## Pd3Bi2H [Imm2], (051) surface
ML-DFT (r2SCAN) results
surface energy per unit area: 0.6 J m-2